| compound | symmetry | functional | effective mass of holes in the a–b plane [m₀] |
|---|---|---|---|
| TiAl2MgO6 | R3 | ML-r2SCAN+U | 3.7 |